# Approximate values from a learned model

We ran ML-r2SCAN+rVV10 on tetragonal Be2ZnTe3 (space group I-4m2, #119) (at 300 K) and found that its lattice contribution to the thermal diffusivity is 14.6 mm²/s. When SrVO2(AsO4) (space group P21/c) (at 300 K) is calculated with ML-r2SCAN, the lattice contribution to the thermal diffusivity is 0.96 mm²/s.